Estimated by a model fitted to DFT

Q: What does ML-estimated r2SCAN give for substitutional S on the C sublattice diffusing with a C vacancy, q = +1 in SiC (3C)?
A: The kinetic barrier to long-range diffusion is 4.53 eV.